Estimated by a model fitted to DFT

## B2 TbMg (110) on a CrB-type NiB (111) substrate
estimated r²SCAN+rVV10 results
work of separation: 3.03 J/m²

## tetragonal CuAl$_{2}$ (211) on a trigonal SrSb$_{2}$O$_{6}$ (10$\bar{1}$1) substrate
estimated r²SCAN+rVV10 results
remark: this method failed a lab check: work of separation
work of separation: 2.06 J/m²